Machine-learning estimates, not calculations

With surrogate r²SCAN+rVV10, we obtain for a film of tetragonal HfSiS (001) on tetragonal Nb5Ge3 (110) a work of separation (WoS) of 1.94 J/m^2.

With surrogate r²SCAN+rVV10, we obtain for a film of cubic SrHg (100) on tetragonal Ni2B (101) a work of separation (WoS) of 2.65 J/m^2.

With surrogate r²SCAN+rVV10, we obtain for a film of cubic VN (100) on orthorhombic PbZrO3 (011) (remark: this method failed a lab check: work of separation) a work of separation (WoS) of 0.92 J/m^2.

Calculations on Fd-3m ZrW2(110) on I-42m Cu2ZnGeS4(110) with surrogate r²SCAN+rVV10 (remark: this method failed a lab check: work of separation) yield a work of separation (WoS) of 3.18 J/m^2.

With surrogate r²SCAN+rVV10, we obtain for a film of tetragonal MnGa (001) on orthorhombic IrSi (010) a work of separation (WoS) of 3.82 J/m^2.

With surrogate r²SCAN+rVV10, we obtain for a film of rock-salt MgO (100) on tetragonal CdZnTe2 (001) [zincblende (100)] a work of separation (WoS) of 0.38 J/m^2.

With surrogate r²SCAN+rVV10, we obtain for a film of tetragonal TiAl (001) on tetragonal AgGaSe2 (110) (remark: this method failed a lab check: work of separation) a work of separation (WoS) of 3.04 J/m^2.

Calculations on a film of fcc Al (100) on rhombohedral ZnSnF6 (11-20) with surrogate r²SCAN+rVV10 (remark: this method failed a lab check: work of separation) yield a work of separation (WoS) of 1.31 J/m^2.

Calculations on a film of fcc Pt (110) on tetragonal TaAs (103) with surrogate r²SCAN+rVV10 yield a work of separation (WoS) of 3.5 J/m^2.

Calculations on Pb (001)/lithium niobate-type LiTaO3 (10−10) with surrogate r²SCAN+rVV10 (remark: this method failed a lab check: a work of adhesion's change between two substrates) yield an interfacial cleavage energy of 0.38 J/m^2.

Calculations on a film of orthorhombic MoO3 (100) on orthorhombic K2PtS2 (011) with surrogate r²SCAN+rVV10 yield a work of separation (WoS) of 0.59 J/m^2.

With surrogate r²SCAN+rVV10, we obtain for a film of trigonal Sb2Te (0001) on tetragonal MoSi2 (001) a work of separation (WoS) of 0.99 J/m^2.

With surrogate r²SCAN+rVV10, we obtain for Ni (111)/Ta-terminated aluminium diboride-type TaB2 (0001) (remark: this method has passed no lab check, and failed one on pairs that react) an interfacial cleavage energy of 5.34 J/m^2.

Calculations on a film of cubic V3Sb (111) on orthorhombic TiGe2 (010) with surrogate r²SCAN+rVV10 yield a work of separation (WoS) of 3.29 J/m^2.

With surrogate r²SCAN+rVV10, we obtain for Fm-3m Ca(100) on I41/a SrZnF4(001) (remark: this method failed a lab check: work of separation) a work of separation (WoS) of 2.12 J/m^2.

With surrogate r²SCAN+rVV10, we obtain for a film of hexagonal Ti (0001) on PbFCl-type LaSF (001) (remark: this method failed a lab check: work of separation) a work of separation (WoS) of 2.2 J/m^2.

Calculations on a film of orthorhombic TiSi (110) on cubic ZrC (100) with surrogate r²SCAN+rVV10 yield a work of separation (WoS) of 2.3 J/m^2.

With surrogate r²SCAN+rVV10, we obtain for a film of hcp Lu (10-10) on cubic Ge (111) (remark: this method failed a lab check: work of separation) a work of separation (WoS) of 2.87 J/m^2.

With surrogate r²SCAN+rVV10, we obtain for a film of cubic Rb2O (111) on tetragonal SnO2 (101) a work of separation (WoS) of 0.8 J/m^2.

Calculations on a film of orthorhombic Zr2Se (100) on β-W (110) with surrogate r²SCAN+rVV10 yield a work of separation (WoS) of 2.81 J/m^2.

Calculations on a film of hexagonal NbN (10-12) on orthorhombic Mg2SiO4 (100) with surrogate r²SCAN+rVV10 (remark: this method failed a lab check: work of separation) yield a work of separation (WoS) of 1.9 J/m^2.

Calculations on a film of cubic Si (110) on orthorhombic CaZrO3 (010) with surrogate r²SCAN+rVV10 yield a work of separation (WoS) of 1.55 J/m^2.

With surrogate r²SCAN+rVV10, we obtain for a film of cubic NbC (100) on emplectite BiCuS2 (001) (remark: this method failed a lab check: work of separation) a work of separation (WoS) of 1.2 J/m^2.

Calculations on a film of hexagonal VP (10-10) on rhombohedral Y2C (0001) with surrogate r²SCAN+rVV10 yield a work of separation (WoS) of 2.69 J/m^2.